Estimates, from a fitted model

# ML-estimated band gap E_g [eV]; ML-estimated thermal conductivity κ [W/(m K)]
Rb6Ca2O5 is 3.22, 1.3
RbZnN is 1.27, 4.5
Cs2NaBiBr0.2I5.8 is 1.84, 0.25
Ca2InSbO6 is 4.03, 3.8
CrPb1.2Ca0.8O5 is 2.24, 1.7
Sc0.95Ga0.05TlTe2 (R-3m) is 0.61, 0.9
Y3GaSe6 is 2.03, 1.2
Ba0.99La0.01SnO3 (Pm-3m) is 3.26, 9
BaNdSe6Ge2 is 1.84, 0.60
Ge0.1Pb0.5Se0.9S0.5 is 1.20, 0.57
Zn0.49Cu0.51O is 1.89, 6.3
Y0.08Sc0.92TlS2 is 1.53, 1.3
Y4HfO8 is 5.26, 2.9
NiBiClO2 is 2.41, 2.1
KNbSrO4 is 4.68, 1.8
Y2RuVO8 is 1.49, 3.3
Al0.81Ga0.19As (F-43m) is 2.21, 21
Cs2Ti0.9Ge0.1Br6 is 1.62, 0.42
Cd4GeTe6Mn0.0025Co0.0025 is 1.05, 1.0
KHgBiSe3 is 1.36, 0.41
SrZnSiSe4 is 3.21, 1.0
CaS0.06O0.94 is 6.12, 14
NaAs3F10 is 5.85, 1.0
Al0.11Ga0.89N is 3.58, 31
AgGa0.29In0.71Se2 (I-42d) is 1.41, 0.67
FeBi2S4Cl is 0.80, 1.0
Sn0.99Ga0.01S2 is 2.20, 4.3
NaNbGe3O9 is 4.18, 2.2
Cu1.85Zn0.66Cd0.44Sn0.9K0.1S4.1 is 1.45, 2.3
WS1.98Se0.02 is 2.06, 100
BiI0.55Br0.45 is 0.14, 0.62
NaSbH2O4 (Pna21) is 4.05, 2.7